Ca4Se3S (R-3m) was studied in ML-HSE06, where its high-frequency relative permittivity equals 4.84.
Within ML-r2SCAN, K3Rb3Ac2U4O18 (P1) is found to have a clamped-ion permittivity ε∞ computed with the r2SCAN functional of 3.74.
Within ML-HSE06, Ba2MgV2O8 (Amm2) is found to have a high-frequency relative permittivity of 3.21.
Zr2Ga2FeOF13 (Fm-3m) was studied in ML-HSE06, where its high-frequency relative permittivity equals 2.39.
Within ML-HSE06, Rb4Re2O9 (C2/c) is found to have a high-frequency relative permittivity of 2.73.
Within ML-r2SCAN, CAsS2 (Cc) is found to have a clamped-ion permittivity ε∞ computed with the r2SCAN functional of 5.45.
Li2ZrO3 (C2/c) was studied in ML-r2SCAN, where its clamped-ion permittivity ε∞ computed with the r2SCAN functional equals 3.86.
MgZrCl6 (P-31c) was studied in ML-HSE06, where its high-frequency relative permittivity equals 3.07.